Estimates for ideal, clean interfaces

With ML-r2SCAN+rVV10, we obtain for a hexagonal SrCuAs (11-20)/cubic lithium iodide (111) junction a work of separation (WoS) of 0.78 J/m^2.